Estimated by a model fitted to DFT

We ran ML-estimated HSE06 on Si on the Hf sublattice next to W at a site normally held by Hf in polar orthorhombic HfO2 (remark: shallow levels aren't counted) and found that its transition level above valence band (+1/0) is 3.74 eV.
We ran ML-estimated HSE06 on the nearest-neighbour configuration of the K interstitial and Ti at a site normally held by Si in 4H-SiC (remark: shallow levels aren't counted) and found that its position of the +1/0 level above the VBM is 2.45 eV.
We ran ML-predicted HSE06 on Ag on Zr's site next to Ta on Zr's site in monoclinic ZrO2 (remark: shallow levels aren't counted) and found that its +2/+1 ionization level above the VBM is 0.32 eV.
We ran ML-predicted HSE06 on interstitial C next to interstitial Li in θ-Al2O3 (remark: shallow levels aren't counted) and found that its E(0/-1) − E_VBM is 4.37 eV.
When the 1NN complex of a single N atom replacing O with Ag occupying one Zr site in HfZrO4 (Pc) (an ordered alloy) is calculated with estimated HSE06 (remark: shallow levels aren't counted), the 0/-1 thermodynamic level (from VBM) is 2.47 eV.
When an extra Mn atom between lattice sites immediately neighbouring the C_i defect in zinc-blende ZnSe is calculated with estimated HSE06 (remark: shallow levels aren't counted), the thermodynamic +1/0 level above the valence band is 1.45 eV.
We ran surrogate HSE06 on a complex of an interstitial H atom and an extra C atom between lattice sites at nearest-neighbour separation in zinc-blende GaSb (remark: shallow levels aren't counted) and found that its transition level above valence band (+1/-1) is 0.37 eV.
When the Ge interstitial in the first coordination shell of a single Cu interstitial in diamond-cubic Ge (Fd-3m) is calculated with estimated HSE06 (remark: shallow levels aren't counted), the transition level above valence band (+1/0) is 0.69 eV.